Sr3Nb4V2O18 (P21/c), (011) surface, from the bulk band edges by ML-DFT-r2SCAN → E_vac − E_VBM 7.55 eV
Ba1 Ge1 Mg1 S4 (P2_1/m), (010) slab, from the bulk band edges by ML-DFT-HSE06 → E_vac − E_VBM 6.66 eV
MgThO3 (magnesium thorium oxide) (R-3), (01-12) slab, from the bulk band edges by ML-DFT-HSE06 → E_vac − E_VBM 5.95 eV
As2 Cl1 Nb1 O8 Pb2 (P-1), (102) slab, from the bulk band edges by ML-DFT-r2SCAN → E_vac − E_VBM 7.06 eV
Cs4CdCl6 (cesium cadmium chloride) (R-3c), (01-12) slab, from the bulk band edges by ML-DFT-HSE06 → E_vac − E_VBM 6.42 eV
SrCaMnS3 (strontium calcium manganese sulfide) (Cmcm), (310) slab, from the bulk band edges by ML-DFT-r2SCAN → E_vac − E_VBM 4.63 eV
InWN3 (indium tungsten nitride) (R3c), (11-20) slab, from the bulk band edges by ML-DFT-HSE06 → E_vac − E_VBM 6.75 eV
Ag2 As1 O6 V1 (C2/m), (010) slab, from the bulk band edges by ML-DFT-HSE06 → E_vac − E_VBM 7.58 eV
KTl5O3 (potassium thallium oxide) (P2/m), (001) slab, from the bulk band edges by ML-DFT-HSE06 → E_vac − E_VBM 4.26 eV
Sr2AsF (Cmce), (110) surface, from the bulk band edges by ML-DFT-HSE06 → E_vac − E_VBM 3.17 eV
ordered In0.5Al0.5F2 (Pnma), (001) slab, from the bulk band edges by ML-DFT-r2SCAN → E_vac − E_VBM 5.44 eV
CuRhSiS4 (Imma), (101) surface, from the bulk band edges by ML-DFT-r2SCAN → E_vac − E_VBM 5.49 eV
In5Cl4F3 (C2/m), (001) surface, from the bulk band edges by ML-r2SCAN+rVV10 → E_vac − E_VBM 5.53 eV
CaBiLiTe3 (calcium bismuth lithium telluride) (P2_1/m), (100) slab, from the bulk band edges by ML-DFT-r2SCAN → E_vac − E_VBM 5.10 eV
C6H18ThN4Te3Sn (P-1), (001) surface, from the bulk band edges by ML-DFT-HSE06 → E_vac − E_VBM 4.34 eV
GdYBr3 (gadolinium yttrium bromide) (C2/m), (021) slab, from the bulk band edges by ML-DFT-HSE06 → E_vac − E_VBM 4.13 eV
H4 K5 Nb1 S17 Sn5 Zn4 (I-4m2), (100) slab, from the bulk band edges by ML-DFT-HSE06 → E_vac − E_VBM 5.75 eV
Ni2 O5 Se1 (C2/m), (001) slab, from the bulk band edges by ML-DFT-r2SCAN → E_vac − E_VBM 7.27 eV
Ag2 Be1 Ge1 S4 (I-4), (110) slab, from the bulk band edges by ML-DFT-HSE06 → E_vac − E_VBM 6.64 eV
NaLi3U4O14 (sodium lithium uranium oxide) (I4/m), (310) slab, from the bulk band edges by ML-DFT-r2SCAN → E_vac − E_VBM 6.63 eV
Ca3InN3 (Cmcm), (001) surface, from the bulk band edges by ML-DFT-HSE06 → E_vac − E_VBM 3.91 eV
lanthanum disulfide (LaS2) (R32), (10-11) slab, from the bulk band edges by ML-DFT-r2SCAN → E_vac − E_VBM 5.02 eV
Ag2 Cd1 S1 Se3 Sn1 (Cm), (010) slab, from the bulk band edges by ML-DFT-HSE06 → E_vac − E_VBM 6.15 eV
LaTiF5 (C2/c), (010) surface, from the bulk band edges by ML-r2SCAN+U → E_vac − E_VBM 3.86 eV
CsAs2S3 (Pmmn), (001) surface, from the bulk band edges by ML-DFT-HSE06 → E_vac − E_VBM 5.17 eV
O12 Sc6 Te1 (R-3), (0001) slab, from the bulk band edges by ML-DFT-HSE06 → E_vac − E_VBM 7.88 eV
ordered Hg0.75Zn0.25Te (I-42m), (001) slab, from the bulk band edges by ML-DFT-HSE06 → E_vac − E_VBM 5.14 eV
Ge1 P2 Sr5 (C2/c), (110) slab, from the bulk band edges by ML-DFT-HSE06 → E_vac − E_VBM 2.53 eV
K3Au2Br11 (P21/c), (001) surface, from the bulk band edges by ML-r2SCAN+rVV10 → E_vac − E_VBM 6.75 eV
Be4 Na1 O7 P1 (P6_3mc), (11-20) slab, from the bulk band edges by ML-DFT-HSE06 → E_vac − E_VBM 8.48 eV
YBiO4 (yttrium bismuth oxide) (P2/c), (101) slab, from the bulk band edges by ML-DFT-r2SCAN → E_vac − E_VBM 7.05 eV
ordered LuI2.5Cl0.5 (F222), (011) slab, from the bulk band edges by ML-DFT-r2SCAN → E_vac − E_VBM 6.99 eV